Machine-learning estimates, not calculations

[surrogate r2SCAN+rVV10] tetragonal SrO2(001)/cubic ZnS(110) stack: work of separation = 0.33 J/m2